Estimated by a model fitted to DFT

* P6/mmm ZrB2(10-11) on Cmcm BaPd(010): ML-r²SCAN+rVV10 work of separation per unit area 1.6 J/m^2
* WS2 (0001)/K2SiF6 (111) junction: ML-r²SCAN+rVV10 work of separation per unit area 0.2 J/m^2
* Ni3Si (100)/Rh2P (111) junction: ML-r²SCAN+rVV10 work of separation per unit area 3.6 J/m^2
* hexagonal La (0001)/TiSi (210) junction: ML-r²SCAN+rVV10 work of separation per unit area 2.3 J/m^2
* Cmcm CaAg(001) on P6/mmm MgB2(0001): ML-r²SCAN+rVV10 work of separation per unit area 2.9 J/m^2
* interface between TiN (001) and orthorhombic perovskite-type YAlO3 (001): ML-r²SCAN+rVV10 (remark: this method failed a lab check: a work of adhesion's change between two substrates) interface separation energy 1.5 J/m^2
* interface between Pb (111) and BaO-terminated cubic perovskite-type BaZrO3 (001): ML-r²SCAN+rVV10 (remark: this method failed a lab check: a work of adhesion's change between two substrates) interface separation energy 0.6 J/m^2
* HoAs (100)/AuSn4 (010) junction: ML-r²SCAN+rVV10 work of separation per unit area 1 J/m^2